Dy1 S2 Tl1 (R-3m, no. 166) was studied in ML-r2SCAN+rVV10 and r2SCAN, where its strongest infrared line equals 180 cm-1.

Ag1 B1 O3 Sr1 (P2_1/c, no. 14) was studied in ML-r²SCAN, where its strongest infrared line equals 1257 cm-1.

F10 Sc2 Se1 U1 (R3m, no. 160) was studied in ML-r²SCAN, where its strongest infrared line equals 420 cm-1.

Li3Ce2AgS6 (I41/a) was studied in ML-r²SCAN, where its strongest infrared line equals 224 cm-1.

Within ML-r2SCAN+rVV10 and r2SCAN, CsRbCe2Sn2Se8 (P-3m1) is found to have a strongest infrared line of 193 cm-1.

Within ML-r²SCAN, Ba4 Bi3 N6 Nb1 O6 (R-3, no. 148) is found to have a strongest infrared line of 564 cm-1.

SrLaAuSe3 (P21/m) was studied in ML-r2SCAN+rVV10 and r2SCAN, where its strongest infrared line equals 125 cm-1.

Within ML-r2SCAN+rVV10 and r2SCAN, Br4 K6 O1 (R-3c, no. 167) is found to have a strongest infrared line of 267 cm-1.

Within ML-r2SCAN+rVV10 and r2SCAN, Ge1 S1 (P1, no. 1) is found to have a strongest infrared line of 254 cm-1.

F10 Ni1 Ra2 Ti1 (I4/mmm, no. 139) was studied in ML-r2SCAN+U and HSE06, where its strongest infrared line equals 526 cm-1.

Within ML-r2SCAN and HSE06, HgCr3S5 (C2/m) is found to have a strongest infrared line of 324 cm-1.

Within ML-PBEsol+U, Al1 O5 Ti2 (Cmcm, no. 63) is found to have a strongest infrared line of 464 cm-1.